Estimates from a network trained on simulations for materials that may not exist

Crystal  Space group  Theory  Electron-phonon resistivity at 300 K [μΩ-cm]
Hf3AlGaAg3Os8  Im-3m  ML-r²SCAN  25.7
Cr₃S₆Sn  P6₃22  ML-PBEsol + spin-orbit coupling  101
Ag₂CaSi₂  R3m  ML-r²SCAN  12.8
NiSi₂Y  Cmcm  ML-PBEsol + spin-orbit coupling  18.4
AgCaSi  Imm2  ML-r²SCAN  32.4
HoCr6Ge6  P6/mmm  ML-r²SCAN  74
Hf4GeSi3  P21/m  ML-r²SCAN  21.4
Au₃Ga₅Sc₂  Cmc2₁  ML-PBEsol  38.3
ordered Al₂Sn₀.₂₅Ge₀.₇₅O  I4̄3m  ML-r²SCAN  58
Ti2Pt4Cu3  C2/m  ML-PBEsol  24.5
Bi₃N₆ScTi₁₄  P1  ML-PBEsol + spin-orbit coupling  95
Fe₂Ge₂Np  C2/m  ML-r²SCAN  66
N₃ScTiV  P6̄2c  ML-r²SCAN  80
Bi₃Sr₅  P6₃/mcm  ML-r²SCAN  130
CHf  Fm3̄m  ML-PBEsol  12.7
Ti2Mn11Co3Si5  P1  ML-r²SCAN  145
MnNi₂Pt₆  C2/m  ML-r²SCAN  20.2
CuRh₂Sb  Fm3̄m  ML-PBEsol + spin-orbit coupling  15.1
IrTa2O7  C2/c  ML-r²SCAN  69
As₄KLaNi₄  P2/m  ML-r²SCAN  47
Ni₂SmZn₃  P6/mmm  ML-r²SCAN  23.1
PtAl3  P63/mmc  ML-r²SCAN  16.1
ordered Sr₀.₅Ca₁.₅YHg₂  P4/mmm  ML-r²SCAN  41.3
Zr8Zn6AsAu  P-1  ML-PBEsol  131